At the ML-HSE06 level, a (10-11) slab of Sb$_{2}$O$_{3}$ (diantimony trioxide) (R-3) (from the bulk band edges) shows an ionization energy of 5.83 eV.

According to ML-r²SCAN, the (101) surface of BaCuSF (P4/nmm) (from the bulk band edges) has an ionization energy of 3.25 eV.